A fitted model's guesses for materials that may not exist (not calculations)

La3IrAg2Al3 (space group P-62m) / ML-DFT (r2SCAN) / resistivity–mean free path product along the worst axis 22.0 ×10⁻¹⁶ Ω m²
YGa2Fe10 (space group Immm) / ML-DFT (r2SCAN) / resistivity–mean free path product along the worst axis 19.1 ×10⁻¹⁶ Ω m²
FePt2GaN (space group P4/mmm) / ML-DFT (r2SCAN) / resistivity–mean free path product along the worst axis 27.9 ×10⁻¹⁶ Ω m²
MnPdCu4 (space group C2/m) / ML-DFT (r2SCAN) / resistivity–mean free path product along the worst axis 13.5 ×10⁻¹⁶ Ω m²
La3Y6Ni5Au2 (space group Immm) / ML-DFT (r2SCAN) / resistivity–mean free path product along the worst axis 33.1 ×10⁻¹⁶ Ω m²
RuVCo2 (space group P4/mmm) / ML-DFT (r2SCAN) / resistivity–mean free path product along the worst axis 9.7 ×10⁻¹⁶ Ω m²
SrRhPdP2 (space group I-4m2) / ML-DFT (r2SCAN) / resistivity–mean free path product along the worst axis 18.8 ×10⁻¹⁶ Ω m²
CuGe8Se8 (space group P1) / ML-DFT (r2SCAN) / resistivity–mean free path product along the worst axis 165 ×10⁻¹⁶ Ω m²
Mg3Au2Ga4 (space group C2/m) / ML-DFT (r2SCAN) / resistivity–mean free path product along the worst axis 17.3 ×10⁻¹⁶ Ω m²
Pt5ZnAl4 (space group P-1) / ML-DFT (r2SCAN) / resistivity–mean free path product along the worst axis 20.2 ×10⁻¹⁶ Ω m²
BaTi6In10AgIr6 (space group Cmmm) / ML-DFT (r2SCAN) / resistivity–mean free path product along the worst axis 86 ×10⁻¹⁶ Ω m²
Ba5Rh2Mg2 (space group Cmce) / ML-DFT (r2SCAN) / resistivity–mean free path product along the worst axis 51 ×10⁻¹⁶ Ω m²
CaHf2Sn (space group Cmcm) / ML-DFT (r2SCAN) / resistivity–mean free path product along the worst axis 108 ×10⁻¹⁶ Ω m²
Ba2RhAuZn4 (space group Amm2) / ML-DFT (r2SCAN) / resistivity–mean free path product along the worst axis 34.4 ×10⁻¹⁶ Ω m²
W4Zr3Cr (space group P4/mmm) / ML-DFT (r2SCAN) / resistivity–mean free path product along the worst axis 21.9 ×10⁻¹⁶ Ω m²
Pr2Ir2Al (space group P1) / ML-DFT (r2SCAN) / resistivity–mean free path product along the worst axis 37.8 ×10⁻¹⁶ Ω m²
Zr2GaB (space group P63/mmc) / ML-DFT (r2SCAN) / resistivity–mean free path product along the worst axis 30.6 ×10⁻¹⁶ Ω m²
ordered Sc2BiAs0.5P0.5 (space group P6_3/mmc) / ML-r2SCAN+rVV10 / resistivity–mean free path product along the worst axis 64 ×10⁻¹⁶ Ω m²
Ti5Zn (space group Cmmm) / ML-DFT (r2SCAN) / resistivity–mean free path product along the worst axis 35.6 ×10⁻¹⁶ Ω m²
TaNb6PdSe (space group P4/nmm) / ML-DFT (r2SCAN) / resistivity–mean free path product along the worst axis 30.6 ×10⁻¹⁶ Ω m²
Ti4C3N (space group C2/m) / ML-DFT (r2SCAN) / resistivity–mean free path product along the worst axis 15.6 ×10⁻¹⁶ Ω m²
Ca24Y8MnSn8Ir3 (space group P2_1/m) / ML-DFT (r2SCAN) / resistivity–mean free path product along the worst axis 164 ×10⁻¹⁶ Ω m²
BaAgZnNb2 (space group I-4m2) / ML-DFT (r2SCAN) / resistivity–mean free path product along the worst axis 36.0 ×10⁻¹⁶ Ω m²
ScZn2Ga (space group Cm) / ML-DFT (r2SCAN) / resistivity–mean free path product along the worst axis 17.3 ×10⁻¹⁶ Ω m²
Ag2V3TeS6 (space group Amm2) / ML-DFT (r2SCAN) / resistivity–mean free path product along the worst axis 171 ×10⁻¹⁶ Ω m²
Zr15Sc3TaIr18Os2 (space group Imma) / ML-DFT (r2SCAN) / resistivity–mean free path product along the worst axis 39.5 ×10⁻¹⁶ Ω m²
SbPd2Te3 (space group P-3m1) / ML-DFT (r2SCAN) / resistivity–mean free path product along the worst axis 17.4 ×10⁻¹⁶ Ω m²
Hf2Co2Ag5Mo6C3 (space group P4/mmm) / ML-DFT (r2SCAN) / resistivity–mean free path product along the worst axis 54 ×10⁻¹⁶ Ω m²
Cu3NiP2 (space group Pmc2_1) / ML-DFT (r2SCAN) / resistivity–mean free path product along the worst axis 27.6 ×10⁻¹⁶ Ω m²
Sc4Ni2AgAu (space group R-3m) / ML-DFT (r2SCAN) / resistivity–mean free path product along the worst axis 10.0 ×10⁻¹⁶ Ω m²
Ba3LaZn4 (space group P4/mmm) / ML-DFT (r2SCAN) / resistivity–mean free path product along the worst axis 37.3 ×10⁻¹⁶ Ω m²
SiPd7 (space group P-6m2) / ML-DFT (r2SCAN) / resistivity–mean free path product along the worst axis 13.7 ×10⁻¹⁶ Ω m²